In place of calculations or measurements, all entries below give a machine-learned model's estimate of what the named method would yield. Some random noise has been added.

The ML-estimated HSE06 value of the binding energy (cost of moving the two defects far apart, all species neutral) for Zr at a site normally held by Si and an interstitial Au atom on neighbouring sites in SiGe (F-43m) is 2.43 eV.
The ML-estimated HSE06 data give the neutral-state binding energy for one Y atom in place of a host Si atom immediately neighbouring substitutional Hf in silicon as 2.3 eV.
The short answer is that the ML-estimated HSE06 overall cluster binding energy (all species neutral, positive when more stable than the fully separated parts) for a complex of one vacancy and three As and one C on adjoining lattice sites in germanium is 4.79 eV.
For the Cl-on-Si substitution in the first coordination shell of substitutional Zr in Si (Fd-3m), the ML-estimated HSE06 association energy (energy released on pairing, with all species neutral) is 2.11 eV.
Checked the ML-estimated r2SCAN relaxed film-substrate work of separation for In(101) on rock salt-type LiF(110) with Mg at an areal density of 4.5 nm^-2 between them (remark: not checked against measurements) and got 0.89 J/m2.
Within ML-estimated r2SCAN, the work of separation (relaxed, with the impurity staying on whichever surface gives the lower energy) for an overlayer of Mg(0001) on rock salt-type ZrC(001) with O impurities at 1.4e15 cm⁻² at the buried interface (remark: not checked against measurements) comes to 0.0 J/m2.
ML-estimated r2SCAN+rVV10 relaxed separation energy per unit area for Mo(110) deposited over F at 1/3 monolayer coverage on Sr-ended orthorhombic perovskite-type SrHfO3(101) (remark: this method failed a lab check: a work of adhesion's change between two substrates): 0.9 J/m2.
The short answer is that the ML-estimated HSE06 pair binding energy for a pair of adjacent defects in bixbyite In2O3 comprising Te on the O sublattice and the Hf interstitial (remark: all defects neutral) is about -0.3 eV.
This section concerns the nearest-neighbour pair of Pd substituting for Ga and a single Zn atom replacing Ga in zinc-blende GaP (remark: all defects neutral), whose binding energy in ML-estimated HSE06 is 0.26 eV.
Question: For a single Zr interstitial sitting between the Y5Sn3 film and the Si(001) surface (remark: an idealized interface), what is the segregation energy per dopant atom in ML-estimated r2SCAN? Answer: -1.43 eV.
The ML-estimated HSE06 result for the overall binding energy of a cluster of one Ga and one Si substituted next to a vacancy in germanium (remark: all defects neutral) is 0.3 eV.
Question: For As on the Si sublattice at the plane of contact between Pd2Ge and SiGe(001) (remark: an idealized interface), what is the solute segregation energy (energy with the dopant at its preferred interface site less that with it in the semiconductor) in ML-estimated r2SCAN? Answer: -0.5 eV.
Turning to wolframite-type ZnWO4(010) covered first with 2.2 atoms of F per square nanometre and then with Pd(111) (remark: not checked against measurements), the ML-estimated r2SCAN interfacial work of separation amounts to 0.5 J/m².
Density functional theory with ML-estimated r2SCAN puts the work of separation (relaxed, with the impurity staying on whichever surface gives the lower energy) for the Ni(001)/baddeleyite-type HfO2(001) stack with 11.4 O atoms per square nanometre between the layers (remark: not checked against measurements) at about 0.21 J/m2.
Q: What is the ML-estimated r2SCAN bulk-to-interface transfer energy (dopant energy at the best interface site minus that in the semiconductor) for the Cu interstitial at an interface site in the Au/Ge(001) stack (remark: an idealized interface)? A: -1.47 eV.
Evaluating the complex binding energy (sum of the two neutral formation energies minus that of the neutral pair) for one Y atom in place of a host Ge atom paired with the Al-on-Ge substitution at nearest-neighbour distance in Ge with ML-estimated HSE06 gives 0.56 eV.
